A fitted model's guesses for materials that may not exist (not calculations):

We ran ML-r²SCAN+rVV10 on Re(0001) bonded to KCl(110) (remark: this method failed a lab check) and found that its work of separation is 0.52 J/m². We ran ML-r²SCAN+rVV10 on RuAl(110) bonded to SrF2(110) (remark: this method failed a lab check) and found that its work of separation is 0.51 J/m². We ran ML-r²SCAN+rVV10 on Sn(100) bonded to MoO2(010) (remark: this method failed a lab check) and found that its work of separation is 0.62 J/m². When W(110) bonded to Ti2N(111) is calculated with ML-r²SCAN+rVV10 (remark: this method failed a lab check), the work of separation is 4.01 J/m². We ran ML-r²SCAN+rVV10 on Ru(0001) on Mo2N(100) (anti-anatase structure) (remark: this method failed a lab check) and found that its work of separation is 4.32 J/m². We ran ML-r²SCAN+rVV10 on Pb(111) on NaF(110) (rock salt structure) (remark: this method failed a lab check) and found that its work of separation is 0.34 J/m². When K(110) on VB(101) (CrB structure) is calculated with ML-r²SCAN+rVV10 (remark: this method failed a lab check), the work of separation is 1.09 J/m². When Os(0001) bonded to SrVO3(110) is calculated with ML-r²SCAN+rVV10 (remark: this method failed a lab check), the work of separation is 1.55 J/m².